Estimates, from a fitted model

Table. ML-estimated energy gap [electron volts].
Sr₀.₉Ca₀.₁CO₃, 6.60
Cu₁.₄₂Ag₀.₅₈ZnSnSe₄, 0.98
K₂Sb₂SeO₄F₆, 4.03
Tl3P0.25As0.75Se3, 1.42
Cu₃N₀.₉₅H₀.₀₅O₀.₃₉₆, 1.67
Li2In1.94Al0.06SiS6, 3.63
BaTb2O4, 4.72
LiZn₀.₉₆Cd₀.₀₄P (space group #216), 2.07
Sr8Sc10B12O41, 5.75
MnSe₀.₈₅Te₀.₁₅, 2.47
Mo₀.₉₇Ta₀.₀₃Se₁.₈₂Te₀.₁₆, 1.36
B₄P₄Ru, 1.91
SrTl₂GeS₄, 2.39
Nb2AgAsS10, 1.66
Pr6SiS3O20, 6.10
Sr₂BaCu₃O₆, 1.17